According to ML-HSE06, trigonal Sc2Ga6PN7 (#156) has an estimated band-gap energy of 2.2 eV.